Rough figures, taken from calculations and perturbed at random.

Using approximate HSE06 + spin-orbit coupling, we find that the conduction band offset Ec(Si₀.₃₇₅Ge₀.₅₆₂₅Sn₀.₀₆₂₅) − Ec(Si₀.₀₆₂₅Ge₀.₉₃₇₅) for Si₁₋ₓGeₓ (x = 0.9375)/Si₀.₃₇₅Ge₀.₅₆₂₅Sn₀.₀₆₂₅ on Ge(110) is 0.1 eV.
Within approximate HSE06 + spin-orbit coupling, the conduction band offset Ec(Al₀.₃₇₅Ga₀.₆₂₅As₀.₀₆₂₅P₀.₉₃₇₅) − Ec(Al₀.₀₆₂₅Ga₀.₉₃₇₅P) for AlₓGa₁₋ₓP (x = 0.0625)/Al₀.₃₇₅Ga₀.₆₂₅As₀.₀₆₂₅P₀.₉₃₇₅ on In₀.₁₂₅Ga₀.₈₇₅P(110) comes to -0.49 eV.
Turning to In0.4375Al0.4375Ga0.125As/AlP0.5Sb0.5 on InP(001), the approximate HSE06 + spin-orbit coupling conduction band offset Ec(AlP₀.₅Sb₀.₅) − Ec(In₀.₄₃₇₅Al₀.₄₃₇₅Ga₀.₁₂₅As) amounts to about 0.0 eV.
With approximate HSE06 + spin-orbit coupling, the conduction band offset Ec(InAs₀.₆₂₅Sb₀.₃₇₅) − Ec(In₀.₃₁₂₅Ga₀.₆₈₇₅Sb) for InₓGa₁₋ₓSb (x = 0.3125)/InAs₁₋ₓSbₓ (x = 0.375) on GaSb(001) (remark: a layer has next to no gap) is about -0.38 eV.
For the conduction band offset Ec(AlAs₀.₄₃₇₅Sb₀.₅₆₂₅) − Ec(In₀.₃₁₂₅Al₀.₆₈₇₅As₀.₁₂₅Sb₀.₈₇₅) of In₀.₃₁₂₅Al₀.₆₈₇₅As₀.₁₂₅Sb₀.₈₇₅/AlAs₁₋ₓSbₓ (x = 0.5625) on InAs(001), approximate HSE06 + spin-orbit coupling yields about -0.28 eV.
For InAs0.8125P0.1875/InAs on GaSb(001), the conduction band offset Ec(InAs) − Ec(InAs₀.₈₁₂₅P₀.₁₈₇₅) at the approximate HSE06 + spin-orbit coupling level of theory is -0.29 eV.
